ML-r²SCAN+rVV10 predicts that Ca(111)/NaCl(110) (rock salt structure) (remark: this method failed a lab check) has an ideal work of separation (W_sep) of 0.47 J/m². ML-r²SCAN+rVV10 predicts that Cr(110)/BaF₂(110) (fluorite structure) (remark: this method failed a lab check) has an ideal work of separation (W_sep) of 0.60 J/m². ML-r²SCAN+rVV10 predicts that Mo(110)/KBr(001) (rock salt structure) (remark: this method failed a lab check) has an ideal work of separation (W_sep) of 0.47 J/m². ML-r²SCAN+rVV10 predicts that CoAl(110)/Sc-ended ScB₂(11−21) (aluminium diboride structure) (remark: this method failed a lab check) has an ideal work of separation (W_sep) of 2.50 J/m².